Machine-learning estimates for materials that may not exist (not simulated directly).

AlN(0001) covered by Ti2Pd3
functional: ML-r²SCAN
interface energy: 1.93 J/m²

H-terminated diamond(111) covered by Ta3B4
functional: ML-r²SCAN
interface energy: 1.82 J/m²